Learned estimates of DFT results for real and hypothetical materials (not calculations):

| formula | symmetry | method | elastic constant (C11) [GPa] |
|---|---|---|---|
| LaYAu | P4/nmm, tetragonal | ML-r²SCAN | 81 |
| Zr6Al7ZnPd4 | C2/m | ML-r²SCAN | 215 |
| La2GeSe4 | Fd-3m | ML-r²SCAN+rVV10 | 57 |
| Ca2V3Ru | R-3m, rhombohedral | ML-r²SCAN | 117 |
| WPt2O6 | P-31m, trigonal | ML-r²SCAN+rVV10 | 407 |
| VWGe4 | C2/m, monoclinic | ML-r²SCAN | 340 |
| LaPtAgIn3 | Fmmm, orthorhombic | ML-r²SCAN | 125 |
| PrRuGe2 | Cmcm, orthorhombic | ML-r²SCAN | 161 |
| NiPd2Te2 | C2, monoclinic | ML-r²SCAN | 136 |
| NdCuFe | P63/mmc | ML-r²SCAN | 122 |
| HfZrMnNi6Sb3 | P4/mmm | ML-r²SCAN | 222 |
| Ca4Mn4BiMo3O20 | P-3m1 | ML-r²SCAN+U | 226 |